Q: What does ML-r²SCAN+rVV10 give for Hf3ZnN (#221)?
A: The ε_2^inter(1.5 eV) is 18.5.

Q: What does ML-DFT-r2SCAN give for SrCa2Au2Si7 (R-3m)?
A: The ε_2^inter(1.5 eV) is 14.6.

Q: What does ML-DFT-r2SCAN give for Zr4Ir2Sn (Cmcm)?
A: The ε_2^inter(1.5 eV) is 24.7.

Q: What does ML-DFT-r2SCAN give for SbPtSe (P213)?
A: The ε_2^inter(1.5 eV) is 12.9.

Task: estimate the ML-DFT-r2SCAN result for Ca8NiPt2 (#12).
Answer: ε_2^inter(1.5 eV) 16.5

Q: What does ML-DFT-r2SCAN give for Hf4Sc2Al2Pd (#189)?
A: The ε_2^inter(1.5 eV) is 23.1.

Q: What does ML-DFT-r2SCAN give for AuZnIn4 (P4/mmm)?
A: The ε_2^inter(1.5 eV) is 38.0.

Q: What does ML-DFT-r2SCAN give for In2Sn9IrPd3W6 (#51)?
A: The ε_2^inter(1.5 eV) is 27.7.